# Values estimated by a neural network (not simulated directly)

GaMo3S6 [Imm2] by ML-r2SCAN -> effective mass of electrons 2.39 m0
K2[Bi(OH)3](C2O4) [P-1] by ML-r2SCAN+rVV10 -> effective mass of electrons 2.68 m0
Sr2TaO3N [Immm] by ML-r2SCAN -> effective mass of electrons 0.35 m0
TlVMoO6 [P1] by ML-r2SCAN+U -> effective mass of electrons 4.4 m0
CuNpCl5 [C2/c] by ML-r2SCAN+U+rVV10 -> effective mass of electrons 10.9 m0
K2Mo2O5(C2O4)2·2H2O [P21/c] by ML-r2SCAN+U+rVV10 -> effective mass of electrons 14.5 m0
CaSn(SO4)3 [C2] by ML-HSE06 with spin-orbit coupling where it matters, over all directions -> effective mass of electrons 0.82 m0
C7H8BBrO2 [P212121] by ML-r2SCAN+rVV10 -> effective mass of electrons 6.1 m0
Sr2Al2O5 [P21/c] by ML-r2SCAN -> effective mass of electrons 0.44 m0
Fr3K3NiI4Br4 [I-4] by ML-r2SCAN+rVV10 -> effective mass of electrons 16.1 m0
CsLiN2H4W2O6 [P-1] by ML-r2SCAN -> effective mass of electrons 5.8 m0
Li2CeYS4 [P2/m] by ML-r2SCAN+rVV10 -> effective mass of electrons 0.62 m0
Y2Zn2Sn6Se8S3 [Pm] by ML-r2SCAN+rVV10 -> effective mass of electrons 0.36 m0
Li6OsN4 [P42/nmc] by ML-r2SCAN -> effective mass of electrons 2.9 m0
KSmCoWO6 [P21] by ML-r2SCAN+U -> effective mass of electrons 8.8 m0
FrNa(VO3)2 [C2/c] by ML-r2SCAN -> effective mass of electrons 6.9 m0
GdScCr2Se6 [R3] by ML-r2SCAN+U -> effective mass of electrons 1.50 m0
Na2CdSiO4 [I-4] by ML-r2SCAN -> effective mass of electrons 0.46 m0
Rb2MnZnF6 [I4/mmm] by ML-r2SCAN -> effective mass of electrons 0.53 m0
ZnCd5Ga2Cl14 [P21212] by ML-r2SCAN+rVV10 -> effective mass of electrons 0.71 m0
Ag4MnSi2S7 [C2] by ML-r2SCAN -> effective mass of electrons 0.33 m0
AgScMoO5 [C2/c] by ML-r2SCAN -> effective mass of electrons 1.47 m0
RbScCoO3 [Cmcm] by ML-r2SCAN+U -> effective mass of electrons 3.0 m0
MgCr2O2(PO4)2 [P-1] by ML-r2SCAN+U -> effective mass of electrons 2.08 m0
Tl2CoF6 [P21/c] by ML-r2SCAN+U -> effective mass of electrons 11.6 m0
Sr2GeO4 [Fddd] by ML-r2SCAN -> effective mass of electrons 0.43 m0
Bi3AlTa4O16 [P2] by ML-r2SCAN+rVV10 -> effective mass of electrons 1.70 m0
CaScCF [I41/a] by ML-r2SCAN -> effective mass of electrons 0.67 m0
Fr3(TeO3)I [P3] by ML-r2SCAN -> effective mass of electrons 0.92 m0
Li2ReCl6 [R-3] by ML-r2SCAN+rVV10 -> effective mass of electrons 5.2 m0
Ca3O5F [P2/m] by ML-r2SCAN+U -> effective mass of electrons 2.00 m0
Ca16TiSb11PtAu2 [P1] by ML-r2SCAN -> effective mass of electrons 3.5 m0